formula, space group, system, functional, result
intermetallic La2NiPdZn4, "Amm2, No. 38", -, ML-DFT (r2SCAN), incompressibility 78 GPa
Bi2OF4(110), "P-1, No. 2", -, ML-r2SCAN+rVV10, specific surface energy 0.5 J m-2
VGe2 on SiGe(110), -, -, ML-DFT (r2SCAN), interface energy per unit area 1.1 J m-2
Ni2SnSb, Pmmn, (001) surface, an ML model of the study of adsorption in HSE06+D4 (starting from r2SCAN's structures), adsorption energy E_ads of CO calculated using HSE06 with the D4 dispersion correction -1.4 eV